| Compound | Space group | Case | Theory | Remark | Result |
|---|---|---|---|---|---|
| 1L Bi2Te3/Zn(10-10) interface | - | - | ML-r²SCAN+rVV10 with HSE06 band edges | this method failed a lab check | n-type SBH -0.6 eV |
| amorphous Si52C16B22Fe10 at 2.307 g/cm³ | - | - | ML-r²SCAN | a learned potential made the glass | ε_s 19 |
| cubic HfV2O7 | #205 | interstitial H atom, Δμ at the growth limit of lowest defect ΔH_f | ML-r²SCAN with HSE06 band edges | further charges may be stable | defect formation energy E^f for a mid-gap Fermi level -0.4 eV |
| Nb2SiS4 | #14 | As substituting for S | ML-r²SCAN+rVV10 with HSE06 band edges | further charges may be stable | transition level ε(0/-1) measured from the VBM 0.1 eV |
| Bi3Mn electrode on a-HfO2 | - | - | ML-r²SCAN | a learned potential made the glass | unrelaxed W_sep 0.2 J m⁻² |
| Co3Ni electrode on a-HfO2 | - | - | ML-r²SCAN | a learned potential made the glass; this method failed a lab check | effective work function 4.3 eV |
| Ti3Sb on GaAs(001) | - | - | ML-r²SCAN with HSE06 band edges | this method failed a lab check | n-type SBH 0.6 eV |
| Lu6RuBi2 | #216 | - | ML-r²SCAN | - | G-modulus 34 GPa |
| Fm-3m Pb(110) on Pm-3m SrMg(111) | - | - | ML-r²SCAN+rVV10 | this method failed a lab check | work of interfacial separation 1.4 J m⁻² |
| 1L GaSe/HfSiS interface | - | - | ML-r²SCAN+rVV10 with HSE06 band edges | this method failed a lab check | n-type SBH 1.4 eV |
| non-crystalline Pb0.76La0.12Y0.08Zr0.04O1.14 | - | - | ML-r²SCAN | a learned potential made the glass | ε_s 20 |
| ZrO2 | P21/c | Ag on Zr's site | ML-r²SCAN | further charges may be stable | transition level ε(0/-1) measured from the VBM 1.3 eV |
| Cu | Pm-3n | dilute Sn solute | ML-r²SCAN | - | heat of solution ΔH_sol from the pure element 0.5 eV |
| ZrSeBr | #59 | - | ML-PBEsol + spin-orbit coupling | - | electrical resistivity at 300 K 66 μΩ cm |
| MgRh on InP(001) | - | - | ML-r²SCAN | - | interfacial energy -0.2 J m⁻² |
| LaSe/InGaP2(110) metal-semiconductor junction | - | - | ML-r²SCAN with HSE06 band edges | this method failed a lab check | n-type SBH 0.9 eV |